Estimates from a network trained on simulations for known or invented materials (not simulated directly).

When amorphous Al42La36Si12Ti10 oxide is calculated with an ML model of a learned potential, the density is 4.4 g/cm³.